Approximate values: calculated results with some random noise added.

The predicted interface separation energy for Fd-3m La2Hf2O7(110) with an I-42d CuGaS2(110) overlayer, using approximate r²SCAN+rVV10, is 0.86 J m-2.
With exchange and correlation described by approximate PBE0, the transition level ε(0/−2) measured from the VBM for a complex of a beryllium substitutional on boron and a carbon substitutional on boron in cubic BN (#216) is about 6.19 eV.
With approximate r²SCAN+rVV10, the work of interfacial separation per unit area for the Rh(001)/SnO2(100) interface (remark: this method failed a lab check: a work of adhesion's change between two substrates) is about 2.4 J m-2.
Q: What is the approximate r²SCAN change in the band offsets of In0.5Ga0.5P relative to GaAs for Sb substituting for As or P at the In0.5Ga0.5P/GaAs(001) interface (at a coverage of 0.78 × 10¹⁴ atoms cm⁻²)? A: about -0.02 eV.
According to approximate r²SCAN+rVV10 with HSE06 band edges, the valence-band edge of WSi2N4 above that of HfS3 for a vertical HfS3/WSi2N4 heterostructure of monolayers (remark: this method failed a lab check: barrier for holes) equals about 0.90 eV.
The approximate HSE06 transition level ε(+1/0) measured from the VBM for a complex of an aluminum substitutional on magnesium and a lithium substitutional on magnesium in MgO is about 0.12 eV.
Approximate HSE06 puts the association energy (> 0 is attractive) for (As(Si)–As(Si))⁰ formed from As(Si)⁺¹ + As(Si)⁺¹ + 2 e⁻ for a complex of arsenic on a lattice site and arsenic on a lattice site in Si at -0.01 eV.
According to approximate HSE06, the metastable transition level ε(+1/0) measured down from the CBM for As on Si's site next to P on C's site in 4H-SiC (P63mc) (remark: As_Si–P_C(0) can rearrange into a lower defect) equals 0.8 eV.
The interface separation energy for F-43m AlSb(110) with a Pm-3m LiTl(110) overlayer (remark: this method failed a lab check: work of separation), according to approximate r²SCAN+rVV10, is 1.14 J m-2.
In this work, the Arrhenius activation energy for diffusion for migration of the Re(Ta)–V(Ta) pair in cubic Ta (#229, bcc) at the approximate r²SCAN level is 5.10 eV.
Evaluating the segregation energy with respect to a bulk site for a substitutional selenium impurity at the a-Ti0.50(Si,Ge)0.50-on-Si0.5Ge0.5 contact (sample 11, atomic plane 1, Si site 1, first shell of 2 Ge and 2 Si) with approximate r²SCAN (VASP, relaxed) gives about -1.4 eV.
With exchange and correlation described by approximate r²SCAN with HSE06 band edges, the electron Schottky barrier for a MgRh contact to 6H-SiC(0001) (remark: this method failed its lab check) is about 1.1 eV.
